Machine-learning estimates, not calculations

face-centered cubic Ag(111)/α-MoGe₂(101) interface
functional: ML-estimated r²SCAN+rVV10
work of separation W_sep: 2.01 J/m^2

Au(111) on Ca-ended CaTiO3(010) (orthorhombic perovskite structure)
functional: ML-estimated r²SCAN+rVV10
remark: this method failed a lab check: a work of adhesion's change between two substrates
work of separation W_sep: 0.89 J/m^2

FeB-type ZrGe(010)/hexagonal SrIn₂P₂(0001) interface
functional: ML-estimated r²SCAN+rVV10
remark: this method failed a lab check: work of separation
work of separation W_sep: 1.94 J/m^2

Fm-3m TaN(100) on Pm-3m CoAl(100)
functional: ML-estimated r²SCAN+rVV10
work of separation W_sep: 4.19 J/m^2

P63/mmc Re(10-10) on P21/c Pt5Se4(001)
functional: ML-estimated r²SCAN+rVV10
work of separation W_sep: 2.69 J/m^2

hexagonal SrPd₅(10-10)/α-Ta(110) interface
functional: ML-estimated r²SCAN+rVV10
work of separation W_sep: 4.74 J/m^2

orthorhombic ScSi(111)/perovskite YScO₃(100) interface
functional: ML-estimated r²SCAN+rVV10
remark: this method failed a lab check: work of separation
work of separation W_sep: 1.53 J/m^2

Pa-3 PdAs2(110) on P42/mnm CrO2(110)
functional: ML-estimated r²SCAN+rVV10
work of separation W_sep: 1.21 J/m^2

hexagonal HfB₂(0001)/tetragonal MoSi₂(101) interface
functional: ML-estimated r²SCAN+rVV10
work of separation W_sep: 4.54 J/m^2

P42/mnm IrO2(110) on C2/m AlNbO4(110)
functional: ML-estimated r²SCAN+rVV10
remark: this method failed a lab check: work of separation
work of separation W_sep: 1.49 J/m^2

Pm-3n Nb3Au(111) on I-42d CuPN2(110)
functional: ML-estimated r²SCAN+rVV10
remark: this method failed a lab check: work of separation
work of separation W_sep: 3.61 J/m^2

cubic Ge(111)/rhombohedral RbHoO₂(0001) interface
functional: ML-estimated r²SCAN+rVV10
work of separation W_sep: 0.44 J/m^2